To the reader: each result here is what a machine-learned model estimates the named functional would give, not a calculation or measurement. Some random noise has been added.

The binding energy (positive if they attract) (between neutral defects) obtained with estimated HSE06 for a pair made of a substitutional palladium impurity and a substitutional aluminum impurity (Pd_Ge–Al_Ge) in Ge is 0.34 eV.
The estimated HSE06 E$_{bind}$ (neutral pair from neutral constituents, > 0 is attractive) for a substitutional Br atom neighboring a H interstitial defect ($\mathrm{Br_{Si}}$–$\mathrm{H_{i}}$) in diamond cubic Si (#227) is 2.0 eV.
For the Ta2AlC/Si(111) heterointerface hosting sulfur substituting for Si (remark: an idealized interface), the segregation energy expected from estimated r2SCAN is -2.4 eV.
The estimated HSE06 number for the binding energy (positive if they attract) (between neutral defects) of interstitial C next to interstitial Ni in zinc-blende ZnSe (F-43m) is about 2.9 eV.
With estimated r2SCAN, the energy of segregation (dopant at the optimal interface site minus dopant in the semiconductor) for ZrIr2 on Si(100) with a single gallium atom replacing Si at the interface (remark: an idealized interface) is about -1.2 eV.
We consider Pb(001) on TiO2-terminated SrTiO3(001) with zirconium at 8.2 atoms per nm² trapped beneath the film (remark: this method failed a lab check: a work of adhesion's change between two substrates), for which the estimated r2SCAN+rVV10 relaxed adhesion energy (work per area to split the interface, minimized over which surface keeps the impurity) is 2.4 J m-2.
Checked the estimated HSE06 binding energy (positive if they attract) (between neutral defects) for the H_Si-Ru_i complex in zincblende SiGe (ordered alloy structure) and got 2.81 eV.
We report the estimated HSE06 association energy (neutral defects, positive means attraction) for Bi on O's site next to Hf on Sn's site in alpha-SnO (P4/nmm) as -0.6 eV.
For reference, the estimated r2SCAN work of separation after relaxation for the Cu(111)/YTaO4(010) interface after the addition of aluminum at 0.40 monolayer coverage (remark: not checked against measurements) is 0.8 J m-2.
If estimated HSE06 is used for the O self-interstitial paired with Se at the O position in rutile GeO$_2$, the resulting binding energy (positive if they attract) (between neutral defects) is 1.7 eV.
Modelling gallium substituting for Mo next to an added vanadium atom on top of the layer in single-layer MoSe2 with estimated HSE06, one finds that the binding energy (cost of moving the two defects far apart, all species neutral) is 3.3 eV.
For the bismuth-on-Ge substitution at the interface of Na on Ge(110) (remark: an idealized interface), the solute segregation energy (energy with the dopant at its preferred interface site less that with it in the semiconductor) expected from estimated r2SCAN is about -1.9 eV.
Turning to Tl (hcp) on Si(100) with the Pt_i defect at the interface (remark: an idealized interface), the estimated r2SCAN energy of segregation (dopant at the optimal interface site minus dopant in the semiconductor) amounts to about -2.05 eV.
